# Neural-network predictions for known or invented materials

According to ML-r²SCAN, AsHHgO5Zn (Pnma) has an elastic tensor component C44 of 29 GPa.
At the ML-r2SCAN+rVV10 level, PdS4Se2V2 (C2/m) shows an elastic tensor component C44 of 32 GPa.
At the ML-r²SCAN level, CoCrLa3 (Pm-3m) shows an elastic tensor component C44 of 17 GPa.
According to ML-r²SCAN, Ga2IrLa (C2/m) has an elastic tensor component C44 of 44 GPa.
According to ML-r²SCAN, KGa7 (R-3m) has an elastic tensor component C44 of 25 GPa.
At the ML-r²SCAN level, Ag2CaYZn4 (Amm2) shows an elastic tensor component C44 of 21 GPa.
According to ML-r2SCAN+rVV10, Li2Sn(OH)6 (P61) has an elastic tensor component C44 of 26 GPa.
At the ML-r²SCAN level, AmIn3Ta3Ti3Zr3 (P4mm) shows an elastic tensor component C44 of 64 GPa.